Output of a DFT surrogate for possibly hypothetical materials (not first-principles results):

ML-DFT-r2SCAN run on CdAsI [Cmcm], (001) surface finished: WF = 5.07 eV
ML-DFT-HSE06 run on La2TeO6 [P321], La on Te's site (remark: further charges may be stable) finished: (+1/0) CTL above the VBM = 1.02 eV
ML-RPBE run on BiAuTe [P2₁3], (100) face finished: RPBE-calculated adsorption energy E_ads for CH₃ = 1.11 eV
ML-DFT-r2SCAN run on Ta₃Ti₃RuAu [P4/mmm], (105) face finished: WF = 4.49 eV
ML-r2SCAN+U run on Sr₂ZnTeO₆ [R3̄] finished: formation energy per atom = -2.31 eV per atom
ML-r2SCAN+rVV10 run on Ba₂AgNb₃O₁₀ [I4̄m2], 300 K finished: lattice thermal conductivity without isotope scattering = 2.03 W/(m K)
ML-r2SCAN+rVV10 run on C₁₀H₂₂I₄Cu₂N₂ [P1] finished: formation energy per atom = -0.17 eV per atom
an ML model of a dielectric-dependent hybrid + SOC run on KSb₀.₂₅Ta₀.₇₅O₃/K₀.₅Na₀.₅Ta₀.₂₅Nb₀.₇₅O₃ heterostructure, pseudomorphic on CaZrO₃(001) (remark: this method failed a lab check) finished: VBO (KTa₀.₇₅Sb₀.₂₅O₃ − K₀.₅Na₀.₅Ta₀.₂₅Nb₀.₇₅O₃) = -0.36 eV
ML-DFT-r2SCAN run on NaCuZnGa₃ [C2/m] finished: plasma frequency ωp = 5.57 eV
ML-r2SCAN+rVV10 with HSE06 band edges run on cubic Mo₃Si(111) on top of hexagonal AlN(101̄0) (remark: this method failed a lab check) finished: n-type Schottky barrier = 2.58 eV
ML-DFT-r2SCAN run on PdZrTe₃ [P2₁/m], (101̄) face finished: WF = 5.03 eV
ML-r2SCAN with HSE06's shift run on melt-quenched amorphous W₀.₆₂P₀.₃₈O₁.₀₇N₁.₁₆ (remark: a learned potential made the glass; this method failed a lab check) finished: estimated optical gap E_opt from Tauc extrapolation = 3.06 eV
ML-r2SCAN+rVV10 run on C₁₂H₁₆AgBrN₄O₆ [P4̄2₁c] finished: average electron effective mass = 8.2 mₑ
ML-DFT-r2SCAN run on Ca₇Y₂V₂O₁₆ [Pnma], (100) face, from the bulk band edges finished: IP = 5.46 eV
ML-DFT-HSE06 run on Na2CeScTe4 [P2/m] finished: estimated VBM–CBM gap = 1.84 eV
ML-r2SCAN and r2SCAN+rVV10 run on ScTl₂HgAuCl₁₀ [Cmc2₁] finished: static relative permittivity = 11.5
ML-DFT-r2SCAN run on Cs8KYZr3Sb8 [C2] finished: elastic shear modulus = 6.1 GPa
ML-r2SCAN+rVV10 with HSE06 band edges run on Cu3Au(111) on LaAlO3(11−20) (rhombohedral perovskite structure) finished: n-type Schottky barrier = 1.72 eV
ML-HSE06 + SOC run on In0.25Al0.4375Ga0.3125As0.5P0.5/Al0.625Ga0.375As on GaAs(110) (remark: this method failed a lab check) finished: CBO (Al₀.₆₂₅Ga₀.₃₇₅As − In₀.₂₅Al₀.₄₃₇₅Ga₀.₃₁₂₅As₀.₅P₀.₅) = 0.05 eV
ML-DFT-r2SCAN run on ScMgIn₂ [P4/mmm] finished: estimated VBM–CBM gap = 0.00 eV
ML-DFT-r2SCAN run on Ga2O3 [C2/m], Fe on Ga's site (remark: further charges may be stable) finished: (+1/0) CTL above the VBM = 1.16 eV
ML-DFT-r2SCAN run on ScTiN [P3m1], (112̄0) face finished: surface energy per unit area = 1.86 J/m²
ML-DFT-r2SCAN run on HfTiNbPd8 [P21/m] finished: bulk modulus = 195 GPa
ML-r2SCAN with HSE06's shift run on melt-quenched amorphous 49.4SiO₂·23.5Al₂O₃·27.2CaO (remark: a learned potential made the glass; this method failed a lab check) finished: estimated optical gap E_opt from Tauc extrapolation = 6.33 eV
an ML model of the study of adsorption in HSE06 (starting from r2SCAN's structures) run on Nb₃W [Cmcm], (130) face finished: DFT-HSE06 adsorption energy of atomic hydrogen = -1.13 eV
ML-DFT-r2SCAN run on Hf2Zr2Ta2PtAu [P4/mmm] finished: formation energy per atom = -0.43 eV per atom
ML-DFT-HSE06 run on Y₃NTe₃ [P2₁/c], Teᵢ defect (remark: further charges may be stable) finished: (+1/0) CTL above the VBM = 0.46 eV
ML-DFT-r2SCAN run on Mg₂Ti [P3̄m1], (011̄1) face finished: WF = 3.83 eV
ML-r2SCAN+rVV10 run on Immm LiC(101) on P-1 HfZrO4(001) [baddeleyite (001)] (remark: this method failed a lab check) finished: ideal work of separation = 1.22 J/m²
ML-DFT-r2SCAN run on crystalline PtBa on amorphous ZrO2 with 2 O/nm² between them (remark: a learned potential made the glass) finished: ideal work of separation with unrelaxed surfaces = 2.66 J/m²
ML-RPBE run on TiC [Fm3̄m], (210) face finished: RPBE-calculated adsorption energy E_ads for NH = -0.03 eV
ML-r2SCAN+rVV10 run on CaCd₂Se₂S [Cmc2₁] finished: elastic shear modulus = 9.5 GPa